Approximate values: calculated results with some random noise added.

With the approximate DFT-r2SCAN functional, the E(solute at interface) − E(solute in bulk GaAs) for Sn in place of Ga or In at the interface of In0.5Ga0.5P on GaAs(001) (0.78×10¹⁴ per cm²) works out to 0.0 eV.
Next is Sn_Ge or Sn_Si at the Ge/Si(111) interface (0.65·10¹⁴ at./cm²), where approximate DFT-r2SCAN puts the energy of segregation from the silicon interior to the interface at about -0.1 eV.
For Cu as an interstitial at the interface of In0.5Ga0.5As on InP(001) (0.72×10¹⁴ per cm²), the E(solute at interface) − E(solute in bulk In₀.₅Ga₀.₅As) at the approximate DFT-r2SCAN level of theory is about 0.04 eV.
In the case of Se in place of As or P at the interface of In0.5Ga0.5P on GaAs(001) (0.78×10¹⁴ per cm²), the E(solute at interface) − E(solute in bulk GaAs) from approximate DFT-r2SCAN is 0.0 eV.
Within the approximate DFT-r2SCAN approximation, the energy of segregation from the silicon interior to the interface for an interstitial O atom at the Si₀.₇₅Ge₀.₂₅-on-Si(110) interface (1.19·10¹⁴ at./cm²) (remark: the alloy is an ordered stand-in) takes the value -0.09 eV.
The energy of segregation from the germanium interior to the interface for substitutional C on the Ge site at the GaAs/Ge(110) interface (1.46·10¹⁴ at./cm²), according to approximate DFT-r2SCAN, is about -0.26 eV.
According to approximate DFT-HSE06, the E(solute at interface) − E(solute in bulk GaN) for bismuth occupying the nitrogen site at the boundary between the AlN layer and the underlying GaN(0001) (2.85·10¹⁴ at./cm²) equals -0.01 eV.
System: Pb in place of Ge or Si at the interface of Ge on Si(111) (1.95×10¹⁴ per cm²); functional: approximate DFT-r2SCAN; energy of segregation from the germanium interior to the interface: about -0.1 eV.
As for Br as an interstitial at the interface of Ge on Si(111) (1.95×10¹⁴ per cm²) (remark: another sort of site lies lower), the energy of segregation from the germanium interior to the interface with approximate DFT-HSE06 comes out at -0.03 eV.
The approximate DFT-r2SCAN result for the E(solute at interface) − E(solute in bulk InP) of Fe incorporated on Ga or In sites at the In₀.₅Ga₀.₅As/InP(001) heterojunction interface (1.43·10¹⁴ at./cm²) is about -0.14 eV.
If approximate DFT-r2SCAN is used for the Si₀.₅Ge₀.₅/Ge(001) heterojunction with an interfacial Ge or Si atom replaced by Sb (1.55·10¹⁴ at./cm²) (remark: the alloy is an ordered stand-in), the resulting energy of segregation from the germanium interior to the interface is -0.11 eV.
For reference, the approximate DFT-HSE06 energy of segregation from the silicon interior to the interface for the Si-on-Si₀.₇₅Ge₀.₂₅(001) heterojunction with N incorporated on an interfacial Ge or Si lattice site (1.66·10¹⁴ at./cm²) (remark: another sort of site lies lower; the alloy is an ordered stand-in; a nearly equal site gives another shift) is about -0.1 eV.
The E(solute at interface) − E(solute in bulk Al₀.₂₅Ga₀.₇₅N) that approximate DFT-r2SCAN assigns to sulfur occupying the nitrogen site at the boundary between the Al₀.₂₅Ga₀.₇₅N layer and the underlying GaN(0001) (2.85·10¹⁴ at./cm²) is about -0.2 eV.
Within the approximate DFT-r2SCAN approximation, the E(solute at interface) − E(solute in bulk Si₀.₅Ge₀.₅) for Be in place of Ge or Si at the interface of Si0.5Ge0.5 on Ge(001) (0.78×10¹⁴ per cm²) (remark: the alloy is an ordered stand-in) takes the value about -0.5 eV.
